Crystal	Space group	Method	Estimated band-gap energy (incl. SOC) [eV]
CaSiN2	I-42d	ML-hybrid DFT (HSE06)	5.07
Zn2BaSb2	P-31m	ML-DFT (r2SCAN)	0.00
NbRb7IBr8F3	P21/c	ML-r2SCAN+rVV10	1.80
CaReO3	C2/m	ML-DFT (r2SCAN)	0.88